Calculated results with some random noise added

compound  symmetry  system  method  remark  result
monoclinic ZrO2  -  nearest-neighbour pair of the O monovacancy and Sr at a site normally held by Zr  approximate HSE06  -  binding energy (attraction positive) for Sr_Zr(-2) + v_O(+2) → Sr_Zr–v_O(0) 1.83 eV
α-Al2O3  -  complex of F replacing an O atom and a H interstitial  approximate HSE06  -  binding energy at E_F = the conduction band's bottom 0.09 eV
wurtzite GaN  -  nearest-neighbor pair of Mg replacing a Ga atom and substitutional Ca on the Ga sublattice  approximate HSE06  the host may rearrange around Ca_Ga–Mg_Ga(+1)  energy gain upon Ca_Ga(+1) + Mg_Ga(0) → Ca_Ga–Mg_Ga(+1) 0.61 eV
monoclinic HfO2  -  Sr in place of one Hf atom beside Nb substituting for Hf  approximate HSE06  the host may rearrange around Nb_Hf–Sr_Hf(+1); the host may rearrange around Sr_Hf(0)  fixed-charge binding energy for Nb_Hf(+1) + Sr_Hf(0) → Nb_Hf–Sr_Hf(+1) 0.2 eV
w-AlN  -  Be_Al-Ge_Al pair  approximate HSE06  -  stabilization energy of the pair in Be_Al(0) + Ge_Al(+1) → Be_Al–Ge_Al(+1) -0.17 eV
hexagonal BN  -  Be_B-V_B pair  approximate HSE06  Be_B–v_B(0) can rearrange into a lower defect; Be_B–v_B(0) has rearranged away from the named sites; Be_B–v_B can rearrange into a lower defect; v_B can rearrange into a lower defect  binding energy (positive if they attract) (between neutral defects) 2.29 eV
Si2N2O  Cmc21  Al at a site normally held by Si adjacent to O at a site normally held by N  approximate HSE06  -  complex binding energy for total charge +1 0.75 eV
beta-Si3N4  -  carbon replacing a silicon atom next to an O_N substitution  approximate HSE06  C_Si–O_N(-7) can rearrange into a lower defect; the host may rearrange around C_Si–O_N(-7); C_Si–O_N(-7) may not be converged; some electrons of C_Si–O_N(-7) may be the host's own; C_Si(-4) can rearrange into a lower defect; some electrons of C_Si(-4) may be the host's own; C_Si(-4) may not be converged; the host may rearrange around O_N(-3); some electrons of O_N(-3) may be the host's own  binding energy (Fermi level at the conduction band's bottom) 0.51 eV